At the ML-r2SCAN+rVV10 level, the Fm-3m gold(100)/Fm-3m PaAs(100) interface (remark: this method failed a lab check) shows a work of separation of 2.31 J/m².
According to ML-r2SCAN+rVV10, the P63/mmc Ti2InN(0001)/R-3m GST124(0001) interface (remark: this method failed a lab check) has a work of separation of 2.27 J/m².
According to ML-r2SCAN+rVV10, the P6/mmm vanadium diboride (10-11)/Pnna GeAsSe(001) interface (remark: this method failed a lab check) has a work of separation of 0.65 J/m².
According to ML-r2SCAN+rVV10, the Fm-3m strontium fluoride (111)/Pc Ag2ZnSiS4(010) interface, fit 2 (remark: this method failed a lab check) has a work of separation of 0.40 J/m².
According to ML-r2SCAN+rVV10, P63/mmc WSe2(0001) on I4/mmm Bi2O2Se(103) (remark: this method failed a lab check) has a work of separation of 0.38 J/m².
At the ML-r2SCAN+rVV10 level, the Fm-3m silver(100)/Fm-3m Co2FeSi(110) interface (remark: this method failed a lab check) shows a work of separation of 2.55 J/m².
At the ML-r2SCAN+rVV10 level, Fm-3m MgO(100) on Fd-3m LaPt2(110) (remark: this method failed a lab check) shows a work of separation of 1.06 J/m².
According to ML-r2SCAN+rVV10, P63/mmc NbSe2(0001) on I4/mcm CuAl2(110) (remark: this method failed a lab check) has a work of separation of 1.18 J/m².
According to ML-r2SCAN+rVV10, Fm-3m NbC(100) on I-42d AgInTe2(001) (remark: this method failed a lab check) has a work of separation of 0.80 J/m².
At the ML-r2SCAN+rVV10 level, the Pm-3n niobium-germanium(110)/Fm-3m niobium carbide (100) interface (remark: this method failed a lab check) shows a work of separation of 3.71 J/m².
At the ML-r2SCAN+rVV10 level, the P-3m1 magnesium chloride (0001)/F-43m cadmium selenide (110) interface (remark: this method failed a lab check) shows a work of separation of 0.15 J/m².
According to ML-r2SCAN+rVV10, the Pm-3n Nb3Pt(100)/P4/nmm lithium hydroxide (001) interface (remark: this method failed a lab check) has a work of separation of 0.96 J/m².
At the ML-r2SCAN+rVV10 level, the Fm-3m barium selenide (100)/F-43m boron phosphide (110) interface (remark: this method failed a lab check) shows a work of separation of 0.41 J/m².
At the ML-r2SCAN+rVV10 level, the Pm-3m ScPt3(111)/Cmce gallium(100) interface (remark: this method failed a lab check) shows a work of separation of 3.10 J/m².
At the ML-r2SCAN+rVV10 level, the R-3m RbYS2(10-14)/P41212 silica(100) interface (remark: this method failed a lab check) shows a work of separation of 1.50 J/m².
According to ML-r2SCAN+rVV10, Pnma Tl2BeF4(100) on F-43m BP(110) (remark: this method failed a lab check) has a work of separation of 0.50 J/m².
According to ML-r2SCAN+rVV10, R3m NiS(10-11) on Cmc21 Sr2Nb2O7(010) (remark: this method failed a lab check) has a work of separation of 0.53 J/m².
According to ML-r2SCAN+rVV10, the Fm-3m sodium sulfide (111)/R3m molybdenum disulfide (0001) interface, fit 2 (remark: this method failed a lab check) has a work of separation of 0.28 J/m².
At the ML-r2SCAN+rVV10 level, the F-43m zinc telluride (111)B/R3m Sb2TeSe2(0001) interface (remark: this method failed a lab check) shows a work of separation of 0.34 J/m².
At the ML-r2SCAN+rVV10 level, the Fm-3m barium sulfide (100)/P-3m1 calcium magnesium nitride (0001) interface (remark: this method failed a lab check) shows a work of separation of 0.51 J/m².
At the ML-r2SCAN+rVV10 level, P-6m2 ZrTe(10-11) on I4/mmm WSi2(110) (remark: this method failed a lab check) shows a work of separation of 2.91 J/m².
According to ML-r2SCAN+rVV10, the P4/mmm iron platinum (100)/Pnma lanthanum chromite (001) interface (remark: this method failed a lab check) has a work of separation of 2.18 J/m².
At the ML-r2SCAN+rVV10 level, P-4m2 AlInAs2(100) [zincblende (110)] on Fm-3m VH2(111) (remark: this method failed a lab check) shows a work of separation of 1.06 J/m².
At the ML-r2SCAN+rVV10 level, the Pm-3m barium zirconate (100)/Pnma LaAsTe(001) interface (remark: this method failed a lab check) shows a work of separation of 1.23 J/m².
At the ML-r2SCAN+rVV10 level, P63/m Ti3Se4(10-10) on Pmn21 TaIrTe4(001) (remark: this method failed a lab check) shows a work of separation of 0.67 J/m².
At the ML-r2SCAN+rVV10 level, the P63/mmc nickel arsenide (10-10)/I4/mmm Ca4P2O(001) interface (remark: this method failed a lab check) shows a work of separation of 0.91 J/m².
According to ML-r2SCAN+rVV10, Im-3m Ta(110) on P63/mmc MoS2(0001) (remark: this method failed a lab check) has a work of separation of 2.02 J/m².
According to ML-r2SCAN+rVV10, Fm-3m Cu(100) on P63/mmc InSe(0001) (remark: this method failed a lab check) has a work of separation of 0.79 J/m².
According to ML-r2SCAN+rVV10, the Fm-3m protactinium nitride (100)/Cmmm Nb5B6(010) interface (remark: this method failed a lab check) has a work of separation of 3.90 J/m².
At the ML-r2SCAN+rVV10 level, the R-3m antimony telluride (0001)/Im-3m molybdenum(110) interface (remark: this method failed a lab check) shows a work of separation of 1.94 J/m².
According to ML-r2SCAN+rVV10, P-421c Pd4Se(100) on Fm-3m Cu(100), fit 2 (remark: this method failed a lab check) has a work of separation of 3.43 J/m².
At the ML-r2SCAN+rVV10 level, the P-3m1 zirconium diselenide (0001)/Fm-3m rubidium oxide (111) interface (remark: this method failed a lab check) shows a work of separation of 0.54 J/m².